## Cs₃CuTeO₉ in #64
ML-r2SCAN+rVV10 results
energy of formation: -1.24 eV per atom

## Nb2Sn in P63/mmc, (11-20) surface
ML-r2SCAN results
work function: 4.40 eV

## La<sub>3</sub>Bi<sub>6</sub>SbS<sub>13</sub> in P1, No. 1
ML-r2SCAN results
mean electron mass: 0.60 electron masses

## Zr<sub>3</sub>Mo electrode on HfO<sub>2</sub>, interfacial oxygen 2 nm⁻²
ML-r2SCAN results
remark: a learned potential made the glass; this method failed a lab check
effective work function: 3.56 eV

## Cs<sub>2</sub>Zn<sub>3</sub>Se<sub>4</sub> (001) surface in Ibam, No. 72
ML-r2SCAN results
ionization potential: 2.63 eV

## Ca2Ag3Ge2 in C2/m
ML-r2SCAN results
shear modulus: 30.6 GPa

## Te-As-Sb-Ge-Se glass (24 at.% As, 17 at.% Sb, 16 at.% Ge and 10 at.% Se, balance Te)
ML-HSE06 results
remark: a learned potential made the glass
predicted gap without tail states: 1.40 eV

## silicon aluminum boron oxide glass (Si<sub>0.8</sub>Al<sub>0.13</sub>B<sub>0.07</sub>O<sub>1.9</sub>)
ML-r2SCAN+rVV10 results
remark: a learned potential made the glass
formation energy: -2.95 eV/atom

## single-layer HfSe<sub>2</sub>/Td-WTe<sub>2</sub>
ML-r2SCAN+rVV10 results
unrelaxed work of separation: 0.25 J/m²

## NiRu electrode on SiO<sub>2</sub>
ML-r2SCAN results
remark: a learned potential made the glass
unrelaxed work of separation: 0.74 J/m²

## single-layer GaS/TaN(110)
ML-r2SCAN+rVV10 results
unrelaxed work of separation: 2.82 J/m²

## Ba<sub>5</sub>Bi<sub>6</sub>O<sub>14</sub> in P2<sub>1</sub>/c, No. 14
ML-HSE06 with spin-orbit coupling where it matters, over all directions results
mean electron mass: 0.79 electron masses

## tantalum aluminum silicon oxide glass (Al/(Ta+Al+Si) = 0.37, Si/(Ta+Al+Si) = 0.18)
ML-HSE06 results
remark: a learned potential made the glass
predicted gap with tail states: 4.87 eV

## junction between GaSb<sub>0.625</sub>P<sub>0.375</sub> and AlP<sub>0.1875</sub>As<sub>0.8125</sub>, pseudomorphic on GaAs(001)
ML-HSE06 + spin-orbit coupling results
remark: this method failed a lab check
hole barrier from the first layer into the second: 1.34 eV

## BaCaSn<sub>2</sub>Cl<sub>12</sub> in R-3, No. 148
ML-r2SCAN+rVV10 results
shear modulus: 9.9 GPa

## ScSr<sub>2</sub>LaRu<sub>8</sub>As<sub>8</sub> in P4/mmm, No. 123
ML-r2SCAN results
shear modulus: 51 GPa

## CuZn<sub>2</sub>O<sub>3</sub> in C2/c, No. 15
ML-HSE06 results
energy of formation: -1.22 eV per atom

## hexagonal VB<sub>2</sub>(10-11)/trigonal HfS<sub>2</sub>(0001) stack
ML-r2SCAN+rVV10 with HSE06 band edges results
remark: this method failed a lab check
electron barrier: 0.18 eV

## KRbGeSe<sub>3</sub> in C2/m, No. 12
ML-r2SCAN+rVV10 results
hole mass: 1.99 m_e

## Ba<sub>2</sub>Ge<sub>5</sub>O<sub>12</sub> in P-3m1, No. 164
ML-r2SCAN results
static permittivity: 11.4

## single-layer TiS<sub>3</sub>/ZrTe<sub>2</sub>
ML-r2SCAN+rVV10 results
unrelaxed work of separation: 0.28 J/m²

## junction between MgS and In<sub>0.875</sub>Ga<sub>0.125</sub>As<sub>0.375</sub>P<sub>0.625</sub>, pseudomorphic on InP(110)
ML-HSE06 + spin-orbit coupling results
remark: this method failed a lab check
electron barrier from the first layer into the second: -0.93 eV

## Sc<sub>3</sub>Ta<sub>2</sub>Al<sub>4</sub>Ge<sub>6</sub>Au<sub>10</sub> in I4/mmm, No. 139
ML-r2SCAN results
plasma frequency: 3.41 eV

## LaTa<sub>3</sub>W<sub>3</sub>MoSe<sub>14</sub> in P-6, No. 174
ML-r2SCAN+rVV10 results
predicted band gap: 1.05 eV

## junction between Al<sub>0.1875</sub>Ga<sub>0.8125</sub>As<sub>0.5625</sub>Sb<sub>0.4375</sub> and ZnS<sub>0.3125</sub>Se<sub>0.5625</sub>Te<sub>0.125</sub>, pseudomorphic on GaAs(110)
ML-HSE06 + spin-orbit coupling results
remark: this method failed a lab check
hole barrier from the first layer into the second: 1.38 eV

## La<sub>6</sub>Sb<sub>2</sub>PTe<sub>3</sub> (11-2) surface in C2/m, No. 12
ML-r2SCAN+rVV10 results
surface energy: 0.68 J/m²

## Ba<sub>2</sub>MnIr<sub>3</sub>O<sub>12</sub> in R-3m, No. 166
ML-r2SCAN results
shear modulus: 68 GPa

## LiNp2F9 in Pnma
ML-r2SCAN results
shear modulus: 35.2 GPa

## Mn<sub>2</sub>VCo<sub>3</sub> (10-10) surface in P6<sub>3</sub>/mmc, No. 194
an ML model of the study of adsorption in HSE06+D4 (starting from r2SCAN's structures) results
adsorption energy of N by HSE06+D4: -1.91 eV

## Sc3Zn2Al7 in R-3m
ML-r2SCAN results
predicted band gap: 0.00 eV

## Hf<sub>3</sub>O<sub>3</sub>P<sub>2</sub> in Cmcm, No. 63
ML-r2SCANh results
remark: without LO-TO splitting
top optical phonon: 663 cm⁻¹

## Hf<sub>10</sub>Zn<sub>2</sub>Sn<sub>3</sub>As<sub>6</sub>Pd<sub>21</sub> in P-1, No. 2
ML-r2SCAN results
energy of formation: -0.75 eV per atom